Values estimated by a neural network for known or invented materials (not simulated directly):

Formula  Method  Remark  Tensile modulus [GPa]
amorphous As85Ti15 oxide  ML-r2SCAN+rVV10  a learned potential made the glass  48.5
amorphous Si62Al33Pb5 oxynitride with 30% N  ML-r2SCAN+rVV10  a learned potential made the glass  129
amorphous Hf49Al28Mg19Fe4 oxynitride with 22% N  ML-r2SCAN+rVV10  a learned potential made the glass  151
amorphous Hf69Si21Zn10 oxide  ML-r2SCAN+rVV10  a learned potential made the glass  125
amorphous W69Ta17Y14  ML-DFT (r2SCAN)  a learned potential made the glass; the modulus is about 15% above a fully relaxed glass's  139
amorphous 38SnO2·33.7ZnO·19.6SiO2·8.7In2O3  ML-r2SCAN+rVV10  a learned potential made the glass  103
amorphous Si62N33H5 (at.%, 2.336 g/cm3)  ML-r2SCAN+rVV10  a learned potential made the glass  135
amorphous Mg67P18Na15 oxide  ML-r2SCAN+rVV10  a learned potential made the glass  92
amorphous 56.1Nb2O5·24.3Y2O3·6.5Ta2O5·13.1TiO2  ML-r2SCAN+rVV10  a learned potential made the glass  87
amorphous Si74Cu26 oxynitride with 39% N  ML-r2SCAN+rVV10  a learned potential made the glass  120
amorphous W52Si48  ML-DFT (r2SCAN)  a learned potential made the glass; the modulus is about 15% above a fully relaxed glass's  217
amorphous Y51Ti40Ta9 oxide  ML-r2SCAN+rVV10  a learned potential made the glass  118
amorphous Te64Ge19Si12Hf5 oxide  ML-r2SCAN+rVV10  a learned potential made the glass  52.1
amorphous La0.81Ca0.19O1.185N0.146  ML-r2SCAN+rVV10  a learned potential made the glass  71
amorphous Ta50Nb29Hf13Al8 oxide  ML-r2SCAN+rVV10  a learned potential made the glass  88
amorphous B67Hf27Si6 oxide  ML-r2SCAN+rVV10  a learned potential made the glass  61
amorphous Fe58Ni25B17  ML-DFT (r2SCAN)  a learned potential made the glass; the modulus is about 15% above a fully relaxed glass's  155
amorphous P50N7O9H34 (2.348 g/cm3)  ML-r2SCAN+rVV10  a learned potential made the glass  80
amorphous 62.1SiO2·19.3Nb2O5·13.1Ta2O5·5.5Bi2O3  ML-r2SCAN+rVV10  a learned potential made the glass  63
amorphous Te83Cu17 oxide  ML-r2SCAN+rVV10  a learned potential made the glass  45.6
amorphous 59.5TiO2·26.6Ta2O5·13.9ZrO2  ML-r2SCAN+rVV10  a learned potential made the glass  107
amorphous 54.2SiO2·20.5La2O3·25.3ZrO2  ML-r2SCAN+rVV10  a learned potential made the glass  84
amorphous Si63P24Zn7La6 oxide  ML-r2SCAN+rVV10  a learned potential made the glass  58
amorphous Hf70Lu20Al10 oxide  ML-r2SCAN+rVV10  a learned potential made the glass  144